Surrogate-model predictions

[ML-predicted hybrid DFT (HSE06)] rutile SnO₂, defect pair of a Si dopant on a Sn site and a Ca dopant on a Sn site (Si_Sn–Ca_Sn) (remark: shallow levels aren't counted): (0/+) thermodynamic transition level above the valence band edge = 0.61 eV
[ML-estimated hybrid DFT (HSE06)] Si, defect pair of a Mn interstitial and O on a lattice site (Mnᵢ–O_Si) (remark: shallow levels aren't counted): (0/+) thermodynamic transition level above the valence band edge = 0.89 eV